Estimates, from a fitted model

For each compound: ML-estimated index of refraction; ML-estimated modulus of elasticity [gigapascals]; ML-estimated volume per atom V₀ [Å³]; ML-estimated bulk modulus B [GPa]
K₂SeO₃ 1.6, 33.4, 18.59, 25
Cs₁.₉₄K₀.₀₆PtCl₆ (cesium potassium platinum chloride) 1.8, 17.0, 29.4, 12
SiTeO₃ 1.9, 70, 14.96, 42
monoclinic RbAsF₄ (space group P2₁/c) 1.4, 19.8, 18.24, 13
Ag₁₃BTe₃C₂O₂₁ 2.1, 49.1, 13.51, 71
Tl₀.₈₅Li₀.₁₅FeSe₂O₈ 2.0, 61, 14.31, 44
BaRe2O8 1.8, 38.8, 16.40, 30
CsGd(WS4)2 2.5, 28.9, 27.1, 24
BaY₂I₈ (barium yttrium iodide) 2.1, 21.2, 41.5, 16
ZnKP₂HO₇ 1.6, 61, 12.51, 40
Sr₅P₃S₁₂Cl 2.1, 47.3, 24.5, 39
Sr₃As₀.₈B₁.₂O₂.₇₆ 2.2, 89, 19.60, 58